Output of a DFT surrogate for real and hypothetical materials (not calculations).

| Crystal | Symmetry | Case | Theory | Remark | Result |
|---|---|---|---|---|---|
| Ge(110)/YNi3 interface | - | - | ML-r2SCAN with HSE06 band edges | this method failed a lab check | n-type Schottky barrier 0.46 eV |
| amorphous Si47Al44Y9 oxide | - | - | ML-r2SCAN+rVV10 | a learned potential made the glass | elastic modulus (E) 93 GPa |
| a-Zr0.6Zn0.4O2 gate dielectric on 1L WS2 | - | - | ML-r2SCAN with hybrid band edges | a learned potential made the glass; this method failed a lab check | conduction band offset (barrier for electrons) 1.50 eV |
| La2SrCrO6 | C2/m | - | ML-r2SCAN+U | - | hole mass 6.4 m_0 |
| LuZn4 | I4/m | - | ML-r²SCAN | - | resistivity ρ at 300 K 15.4 micro-ohm cm |
| KSb0.25Ta0.75O3/PbZrO3 on SrSnO3(001) | - | - | an ML model of a dielectric-dependent hybrid with spin–orbit coupling | this method failed a lab check | conduction band step from the first layer to the second layer 0.53 eV |
| TlBaAsS4 | P-3m1 | - | ML-r2SCAN+rVV10 | - | CBM effective mass 0.55 m_0 |
| Si(110)/AuCu3 interface, with Sr segregation | - | - | ML-r²SCAN | - | energy per unit interface area 0.55 J/m² |
| K2CaV4O12 | P4/nbm | - | ML-r²SCAN | - | electronic dielectric constant 3.21 |
| a-Hf0.9Y0.1O1.95 gate dielectric on Ge | - | - | ML-r2SCAN with hybrid band edges | a learned potential made the glass; this method failed a lab check | conduction band offset (barrier for electrons) 2.71 eV |
| Ca2Mg3CdNiS7 | R-3m | Th on Ni's site | ML-r2SCAN+rVV10 with HSE06 band edges | further charges may be stable | ε(0/-) − Ev 2.84 eV |
| film of rhombohedral Bi2Te3(0001) on trigonal Pr2O2S(0001) | - | - | ML-r2SCAN+rVV10 with HSE06 band edges | 4f levels left out | valence band step from the substrate to the film 0.31 eV |